Surrogate-model predictions

ML-estimated HSE06 predicts that Lu on Hf's site next to interstitial C in monoclinic HfO2 has a binding energy with the Fermi level at the host's own trapped hole's level of 0.7 eV.

surrogate HSE06 gives O on Si's site next to interstitial Fe in 4H-SiC a pair binding energy (O_Si(0) + Fe_i(0) → O_Si–Fe_i(0)) of 2.03 eV.